Surrogate-model predictions

compound, space group, system, functional, charge-neutral pair binding energy [eV]
HfO2, Pca21, nearest-neighbor pair of Sr replacing a Hf atom and Na replacing a Hf atom, surrogate HSE06, 1.28